Estimates, from a fitted model

# ML-estimated θ_D [kelvins]; ML-estimated formation enthalpy per atom [eV/atom]
YFe3Si2 | 498, -0.52
TiSbC2 | 434, -0.25
BeO₆Sb₂ [No. 136] | 633, -1.94
Ge₂Ru | 444, -0.27
Sr2Mn2CoP2O2 | 322, -1.65
BaCoRuAs2 | 275, -0.66
As₃AuPd | 219, -0.19
B₆MgSn₆ | 414, 0.01
Lu₂Mn₃O₁₂Tl₆ | 243, -1.89
Ge1.928Sb1.82Se0.06Te4.58Sn0.613 | 186, -0.19
Os0.95Fe0.05P4 | 539, -0.47
GdBi2Pt | 157, -0.77
KGa(CO)4 | 305, -1.04
F₂Mn₃ | 387, -1.64
BiY3O6 | 390, -3.19
Mo3Nd7 | 174, 0.03